Task: estimate the ML-r2SCAN+rVV10 with HSE06 band edges result for Ag(111) on MgGa2O4(001) (spinel structure).
Answer: Schottky barrier Φ_n 1.5 eV

Task: estimate the ML-r2SCAN+rVV10 with HSE06 band edges result for Ir(111) on ZnWO4(010) (wolframite structure).
Answer: Schottky barrier Φ_n 0.9 eV

Task: estimate the ML-r2SCAN+rVV10 with HSE06 band edges result for a film of Tl(0001) on PbO(001).
Answer: Schottky barrier Φ_n 0.6 eV

Task: estimate the ML-r2SCAN+rVV10 with HSE06 band edges result for a film of CoAl(110) on Sr-ended SrZrO₃(010).
Answer: Schottky barrier Φ_n 1.9 eV